# Neural-network predictions for materials that may not exist

compound, method, remark, result
"ZnₓCd₁₋ₓSe (x = 0.375)/InₓGa₁₋ₓAs (x = 0.25), (001) orientation, at the in-plane lattice constant of InP", ML-HSE06+SOC, this method failed a lab check, valence band offset (Zn₀.₃₇₅Cd₀.₆₂₅Se relative to In₀.₂₅Ga₀.₇₅As) -0.88 eV
"InₓAl₁₋ₓN (x = 0.375)/In₀.₀₆₂₅Al₀.₀₆₂₅Ga₀.₈₇₅N, (0001) orientation, at the in-plane lattice constant of GaN", ML-HSE06+SOC, this method failed a lab check, valence band offset (In₀.₃₇₅Al₀.₆₂₅N relative to In₀.₀₆₂₅Al₀.₀₆₂₅Ga₀.₈₇₅N) 0.05 eV
"AlₓGa₁₋ₓAs (x = 0.0625)/InₓGa₁₋ₓAs (x = 0.375), (001) orientation, at the in-plane lattice constant of GaAs", ML-HSE06+SOC, this method failed a lab check, valence band offset (Al₀.₀₆₂₅Ga₀.₉₃₇₅As relative to In₀.₃₇₅Ga₀.₆₂₅As) -0.19 eV
"Si₁₋ₓGeₓ (x = 0.25)/Si₀.₂₈₁₂₅Ge₀.₅₉₃₇₅Sn₀.₁₂₅, (110) orientation, at the in-plane lattice constant of Si₀.₈₇₅Ge₀.₁₂₅", ML-HSE06+SOC, this method failed a lab check, valence band offset (Si₀.₇₅Ge₀.₂₅ relative to Si₀.₂₈₁₂₅Ge₀.₅₉₃₇₅Sn₀.₁₂₅) -0.80 eV
CdSe/In0.5Ga0.5P on GaAs(001), ML-HSE06+SOC, this method failed a lab check, valence band offset (CdSe relative to In₀.₅Ga₀.₅P) -0.09 eV
"In₀.₂₅Al₀.₆₂₅Ga₀.₁₂₅N/AlₓGa₁₋ₓN (x = 0.1875), (10−10) orientation, at the in-plane lattice constant of GaN", ML-HSE06+SOC, this method failed a lab check, valence band offset (In₀.₂₅Al₀.₆₂₅Ga₀.₁₂₅N relative to Al₀.₁₈₇₅Ga₀.₈₁₂₅N) -0.09 eV
"AlSb/In₀.₅Al₀.₅As₀.₆₂₅Sb₀.₃₇₅, (110) orientation, at the in-plane lattice constant of GaSb", ML-HSE06+SOC, this method failed a lab check, valence band offset (AlSb relative to In₀.₅Al₀.₅As₀.₆₂₅Sb₀.₃₇₅) 0.14 eV
"AlₓGa₁₋ₓN (x = 0.5)/InₓAl₁₋ₓN (x = 0.0625), (0001) orientation, at the in-plane lattice constant of Al₀.₅₆₂₅Ga₀.₄₃₇₅N", ML-HSE06+SOC, this method failed a lab check, valence band offset (Al₀.₅Ga₀.₅N relative to In₀.₀₆₂₅Al₀.₉₃₇₅N) 0.24 eV
"InAs₁₋ₓPₓ (x = 0.875)/AlAs₁₋ₓSbₓ (x = 0.6875), (001) orientation, at the in-plane lattice constant of InP", ML-HSE06+SOC, this method failed a lab check, valence band offset (InAs₀.₁₂₅P₀.₈₇₅ relative to AlAs₀.₃₁₂₅Sb₀.₆₈₇₅) -0.58 eV
"GaAs₁₋ₓPₓ (x = 0.625)/In₀.₁₂₅Al₀.₃₁₂₅Ga₀.₅₆₂₅As, (001) orientation, at the in-plane lattice constant of In₀.₃₇₅Al₀.₆₂₅As", ML-HSE06+SOC, this method failed a lab check, valence band offset (GaAs₀.₃₇₅P₀.₆₂₅ relative to In₀.₁₂₅Al₀.₃₁₂₅Ga₀.₅₆₂₅As) 0.09 eV
"ZnTe/ZnₓMg₁₋ₓSe (x = 0.1875), (110) orientation, at the in-plane lattice constant of InP₀.₉₃₇₅Sb₀.₀₆₂₅", ML-HSE06+SOC, this method failed a lab check, valence band offset (ZnTe relative to Zn₀.₁₈₇₅Mg₀.₈₁₂₅Se) 1.76 eV
"InₓGa₁₋ₓAs (x = 0.1875)/MgS₀.₆₂₅Se₀.₁₂₅Te₀.₂₅, (110) orientation, at the in-plane lattice constant of GaP₀.₆₈₇₅Sb₀.₃₁₂₅", ML-HSE06+SOC, this method failed a lab check, valence band offset (In₀.₁₈₇₅Ga₀.₈₁₂₅As relative to MgS₀.₆₂₅Se₀.₁₂₅Te₀.₂₅) 1.22 eV
"MgS₁₋ₓTeₓ (x = 0.625)/InₓAl₁₋ₓP (x = 0.75), (001) orientation, at the in-plane lattice constant of InAs", ML-HSE06+SOC, this method failed a lab check, valence band offset (MgS₀.₃₇₅Te₀.₆₂₅ relative to In₀.₇₅Al₀.₂₅P) -0.49 eV
In0.375Al0.625As0.625P0.375/AlAs on In0.4375Ga0.5625As(001), ML-HSE06+SOC, this method failed a lab check, valence band offset (In₀.₃₇₅Al₀.₆₂₅As₀.₆₂₅P₀.₃₇₅ relative to AlAs) 0.01 eV
"Si₁₋ₓGeₓ (x = 0.8125)/Ge₁₋ₓSnₓ (x = 0.03125), (001) orientation, at the in-plane lattice constant of Ge", ML-HSE06+SOC, this method failed a lab check, valence band offset (Si₀.₁₈₇₅Ge₀.₈₁₂₅ relative to Ge₀.₉₆₈₇₅Sn₀.₀₃₁₂₅) -0.19 eV
"In₀.₃₇₅Al₀.₆₂₅As₀.₆₈₇₅P₀.₃₁₂₅/AlₓGa₁₋ₓAs (x = 0.375), (001) orientation, at the in-plane lattice constant of GaP", ML-HSE06+SOC, this method failed a lab check, valence band offset (In₀.₃₇₅Al₀.₆₂₅As₀.₆₈₇₅P₀.₃₁₂₅ relative to Al₀.₃₇₅Ga₀.₆₂₅As) -0.16 eV
"HgₓZn₁₋ₓS (x = 0.5)/Si₁₋ₓGeₓ (x = 0.78125), (001) orientation, at the in-plane lattice constant of Si₀.₅Ge₀.₅", ML-HSE06+SOC, this method failed a lab check, valence band offset (Hg₀.₅Zn₀.₅S relative to Si₀.₂₁₈₇₅Ge₀.₇₈₁₂₅) -1.27 eV
"InₓGa₁₋ₓSb (x = 0.1875)/InₓAl₁₋ₓAs (x = 0.8125), (001) orientation, at the in-plane lattice constant of GaSb", ML-HSE06+SOC, this method failed a lab check, valence band offset (In₀.₁₈₇₅Ga₀.₈₁₂₅Sb relative to In₀.₈₁₂₅Al₀.₁₈₇₅As) 0.69 eV
"InₓAl₁₋ₓSb (x = 0.1875)/In₀.₆₂₅Al₀.₃₇₅As₀.₂₅P₀.₇₅, (110) orientation, at the in-plane lattice constant of Al₀.₉₃₇₅Ga₀.₀₆₂₅Sb", ML-HSE06+SOC, this method failed a lab check, valence band offset (In₀.₁₈₇₅Al₀.₈₁₂₅Sb relative to In₀.₆₂₅Al₀.₃₇₅As₀.₂₅P₀.₇₅) 0.50 eV
"AlₓGa₁₋ₓP (x = 0.75)/GaAs₁₋ₓPₓ (x = 0.4375), (001) orientation, at the in-plane lattice constant of GaAs", ML-HSE06+SOC, this method failed a lab check, valence band offset (Al₀.₇₅Ga₀.₂₅P relative to GaAs₀.₅₆₂₅P₀.₄₃₇₅) -0.63 eV
"In₀.₁₂₅Ga₀.₈₇₅As₀.₉₃₇₅P₀.₀₆₂₅/Hg₀.₃₇₅Zn₀.₀₆₂₅Mg₀.₅₆₂₅Se, (110) orientation, at the in-plane lattice constant of GaAs", ML-HSE06+SOC, this method failed a lab check, valence band offset (In₀.₁₂₅Ga₀.₈₇₅As₀.₉₃₇₅P₀.₀₆₂₅ relative to Hg₀.₃₇₅Zn₀.₀₆₂₅Mg₀.₅₆₂₅Se) 0.77 eV
"Al₀.₂₅Ga₀.₇₅As₀.₆₂₅P₀.₃₇₅/InₓAl₁₋ₓP (x = 0.8125), (001) orientation, at the in-plane lattice constant of Al₀.₃₇₅Ga₀.₆₂₅P", ML-HSE06+SOC, this method failed a lab check, valence band offset (Al₀.₂₅Ga₀.₇₅As₀.₆₂₅P₀.₃₇₅ relative to In₀.₈₁₂₅Al₀.₁₈₇₅P) 0.11 eV
"AlₓGa₁₋ₓN (x = 0.125)/Mg₀.₀₆₂₅Cd₀.₂₅Zn₀.₆₈₇₅O, (0001) orientation, at the in-plane lattice constant of GaN", ML-HSE06+SOC, this method failed a lab check, valence band offset (Al₀.₁₂₅Ga₀.₈₇₅N relative to Mg₀.₀₆₂₅Cd₀.₂₅Zn₀.₆₈₇₅O) -0.24 eV
"AlAs₁₋ₓSbₓ (x = 0.3125)/In₀.₄₃₇₅Ga₀.₅₆₂₅As₀.₃₁₂₅Sb₀.₆₈₇₅, (001) orientation, at the in-plane lattice constant of In₀.₆₂₅Al₀.₃₇₅As", ML-HSE06+SOC, this method failed a lab check, valence band offset (AlAs₀.₆₈₇₅Sb₀.₃₁₂₅ relative to In₀.₄₃₇₅Ga₀.₅₆₂₅As₀.₃₁₂₅Sb₀.₆₈₇₅) -0.81 eV